Crystal & Method & Remark & Static dielectric constant \\
\hline
melt-quenched amorphous Ga$_{25}$As$_{24}$Se$_{51}$ (at.%) & ML-DFT (r2SCAN) & a learned potential made the glass & 12.4 \\
melt-quenched amorphous Ga$_{11}$Ge$_{49}$Te$_{40}$ (at.%) & ML-DFT (r2SCAN) & a learned potential made the glass & 23.8 \\
amorphous La78Si22 oxide & ML-DFT (r2SCAN) & a learned potential made the glass & 21.4 \\
amorphous Hf81Si19 oxynitride with 14% N & ML-DFT (r2SCAN) & a learned potential made the glass & 16.9 \\
melt-quenched amorphous (TeO$_{2}$)$_{0.682}$(Bi$_{2}$O$_{3}$)$_{0.117}$(MgO)$_{0.201}$ & ML-DFT (r2SCAN) & a learned potential made the glass & 20.0 \\
melt-quenched amorphous (Al$_{2}$O$_{3}$)$_{0.408}$(SrO)$_{0.408}$(SiO$_{2}$)$_{0.183}$ & ML-DFT (r2SCAN) & a learned potential made the glass & 8.9 \\
melt-quenched amorphous (Al$_{2}$O$_{3}$)$_{0.6}$(SiO$_{2}$)$_{0.224}$(TiO$_{2}$)$_{0.176}$ & ML-DFT (r2SCAN) & a learned potential made the glass & 9.0 \\
melt-quenched amorphous (ZrO$_{2}$)$_{0.634}$(TiO$_{2}$)$_{0.29}$(La$_{2}$O$_{3}$)$_{0.075}$ & ML-DFT (r2SCAN) & a learned potential made the glass & 25.0 \\
amorphous N54Ta46 oxynitride with 35% N & ML-DFT (r2SCAN) & a learned potential made the glass & 18.3 \\
melt-quenched amorphous As$_{20}$Sb$_{26}$Te$_{35}$S$_{19}$ (at.%) & ML-DFT (r2SCAN) & a learned potential made the glass & 30.6 \\
melt-quenched amorphous (GeO$_{2}$)$_{0.462}$(HfO$_{2}$)$_{0.237}$(ZrO$_{2}$)$_{0.226}$(Sc$_{2}$O$_{3}$)$_{0.075}$ & ML-DFT (r2SCAN) & a learned potential made the glass & 14.1 \\
melt-quenched amorphous (TeO$_{2}$)$_{0.841}$(PbO)$_{0.133}$(Nb$_{2}$O$_{5}$)$_{0.026}$ & ML-DFT (r2SCAN) & a learned potential made the glass & 24.6 \\
melt-quenched amorphous Al$_{0.74}$Ba$_{0.26}$O$_{0.374}$N$_{0.664}$ & ML-DFT (r2SCAN) & a learned potential made the glass & 12.1 \\
amorphous Ta72Al24Zr4 oxide & ML-DFT (r2SCAN) & a learned potential made the glass & 15.1 \\
melt-quenched amorphous Si$_{0.56}$Zr$_{0.26}$Al$_{0.18}$O$_{1.413}$N$_{0.331}$ & ML-DFT (r2SCAN) & a learned potential made the glass & 9.1 \\
melt-quenched amorphous (SiO$_{2}$)$_{0.503}$(ZrO$_{2}$)$_{0.472}$(La$_{2}$O$_{3}$)$_{0.026}$ & ML-DFT (r2SCAN) & a learned potential made the glass & 11.3 \\